Neural-network predictions for materials that may not exist:

NaMnYF6 (space group P321), Na hopping between interstitial positions, ion charge: 1, path: the easiest | ML-HSE06 on a learned potential's paths | barrier height for migration: 0.3 eV